Estimates from a network trained on simulations for real and hypothetical materials (not simulated directly):

compound	symmetry	system	functional	work function φ [eV]
As4Te3	R-3m	(10-14) surface	ML-r2SCAN+rVV10	4.51
(0001)-oriented TiTaZn surface	P-3m1	-	ML-r2SCAN meta-GGA	4.11
(001)-oriented PIrGa₂ surface	Cmcm	-	ML-r2SCAN meta-GGA	4.60
(110)-oriented DyEr₃Fe₈Si₈ surface	I4/mmm	-	ML-r2SCAN meta-GGA	3.49